ML-r2SCAN gives CaIr₂Ge₂Si [P4/mmm] a solar absorptance of an opaque sample of 49 %.